Rough figures, taken from calculations and perturbed at random.

The approximate DFT (r2SCAN) data give the metastable transition level above valence band (+3/+2) for O on C's site next to interstitial H in 4H-SiC (P63mc) as 1.27 eV.
Note that the approximate hybrid DFT (HSE06) metastable transition level above valence band (0/-1) for Ca on Al's site next to interstitial H in wurtzite AlN (P63mc) is 5.76 eV.
When a defect pair of an In dopant on a Hf site and a N dopant on an O site in baddeleyite-type HfO2 is treated with approximate PBE0, the metastable transition level above valence band (+2/+1) is about 2.48 eV.
As for a defect pair of an O-site vacancy and interstitial H in A-type La2O3, the metastable transition level above valence band (-1/-2) with approximate DFT (r2SCAN) comes out at 4.3 eV.
What does approximate hybrid DFT (HSE06) give for the metastable transition level above valence band (-1/-2) of a defect pair of an As dopant on a Si site and a Mg dopant on a Si site in alpha-quartz SiO2? about 6.3 eV.
